Predictions of a model fitted to DFT for real and hypothetical materials

[ML-r2SCAN+rVV10] NbN(100) (Fm-3m) on Mg2SiO4(010) (Pnma) (remark: this method failed a lab check): work of separation = 1.40 J/m²
[ML-r2SCAN+rVV10] ZrGe2(021) (Cmcm) on YSF(0001) (P6_3/mmc) (remark: this method failed a lab check): work of separation = 0.64 J/m²
[ML-r2SCAN+rVV10] SrSnO3(010) (Pnma) on TiSi2(111) (Fddd) (remark: this method failed a lab check): work of separation = 1.96 J/m²
[ML-r2SCAN+rVV10] Fm-3m Cu(110) on Fd-3m LiGa(100) (remark: this method failed a lab check): work of separation = 2.42 J/m²